Surrogate-model predictions for possibly hypothetical materials (not first-principles results)

crystal & space group & system & functional & E$_{vac}$ − E$_{VBM}$ [eV] \\
\hline
LuAgS$_2$(0 0 1) surface & P2$_1$/c & from the bulk band edges & ML-HSE06 hybrid DFT & 6.16 \\